cubic HfTi7N8 [Fm-3m], N vacancy migration, path: the easiest; ML-r2SCAN on a learned potential's paths; activation energy for migration 3.32 eV
tetragonal MgCuO2 [P4/m], Mg vacancy migration, ion charge: 2, path: the easiest; ML-HSE06 on a learned potential's paths; activation energy for migration 1.15 eV
hexagonal Na6CoS4 [P63mc], S hopping between interstitial positions, path: the easiest; ML-HSE06 on a learned potential's paths; activation energy for migration 0.79 eV
Tl2CaSe2 [Ibam], Ca migration by the vacancy mechanism, charge: 2, path: the easiest; ML-r2SCAN+rVV10 on a learned potential's paths; activation energy for migration 0.91 eV
orthorhombic Ba2ZnSb2 [Ibam], Zn vacancy migration, ion charge: 2, path: the easiest; ML-HSE06 on a learned potential's paths; activation energy for migration 1.37 eV
tetragonal Ta2Ti6N5 [P4/mmm], Ti vacancy migration, path: the easiest; ML-r2SCAN on a learned potential's paths; activation energy for migration 2.31 eV
monoclinic BaCaSiO3(CN2) [Cc], C hopping between interstitial positions, ion charge: 2, path: the easiest; ML-HSE06 on a learned potential's paths; activation energy for migration 0.60 eV
MoCr5Ge2 [P-4m2], Mo migration by the vacancy mechanism, path: the easiest; ML-r2SCAN on a learned potential's paths; activation energy for migration 1.68 eV
tetragonal Ba3Pd2O7 [I4/mmm], O vacancy migration, path: the easiest; ML-r2SCAN on a learned potential's paths; activation energy for migration 1.05 eV
tetragonal HgZnTe2 [P-4m2], Te vacancy migration, ion charge: -2, path: the easiest; ML-r2SCAN+rVV10 on a learned potential's paths; activation energy for migration 1.11 eV
cubic Fe3Al (triiron aluminide) [Pm-3m], Fe hopping between interstitial positions, path: the easiest; ML-r2SCAN on a learned potential's paths; activation energy for migration 0.36 eV
orthorhombic SrTi4O9 [Pmmn], Sr hopping between interstitial positions, ion charge: 2, path: the easiest; ML-r2SCAN on a learned potential's paths; activation energy for migration 3.03 eV
rhombohedral HfTa2N2 [R-3m], N hopping between interstitial positions, path: the easiest; ML-r2SCAN on a learned potential's paths; activation energy for migration 1.80 eV
BaZnSi2GeS7 [Pma2], Si migration by the interstitial mechanism, charge: 1, path: the easiest; ML-HSE06 on a learned potential's paths; activation energy for migration 0.81 eV
Ac2Ti2O7 [Fd-3m], O migration by the interstitial mechanism, charge: -2, path: the easiest; ML-r2SCAN+U on a learned potential's paths; activation energy for migration 1.08 eV
Au2Zn3 [Cmcm], Au migration by the vacancy mechanism, path: the easiest; ML-r2SCAN on a learned potential's paths; activation energy for migration 0.78 eV